Within ML-DFT-r2SCAN, CoAl3Si2S5 (I-4, tetragonal) is found to have a me* (∥ ab) of 1.9 m_e.
Ra2InO3Cl (P4/nmm) was studied in ML-DFT-r2SCAN, where its me* (∥ ab) equals 0.29 m_e.
Within ML-DFT-r2SCAN, Lu2NaRbO4 (P-6m2, hexagonal) is found to have a me* (∥ ab) of 0.5 m_e.
MgGa2SiAs4 (I-42m) was studied in ML-DFT-r2SCAN, where its me* (∥ ab) equals 0.12 m_e.
CuInAl4Se8 (P-42m) was studied in ML-DFT-r2SCAN, where its me* (∥ ab) equals 0.23 m_e.
Within ML-r2SCAN+rVV10, GaCu2AsS4 (I-42m, tetragonal) is found to have a me* (∥ ab) of 0.6 m_e.
Within ML-r2SCAN+U+rVV10, SbMgIn2I6 (R-3, rhombohedral) is found to have a me* (∥ ab) of 0.6 m_e.
Mg4OsO6 (R-3c) was studied in ML-DFT-r2SCAN, where its me* (∥ ab) equals 6 m_e.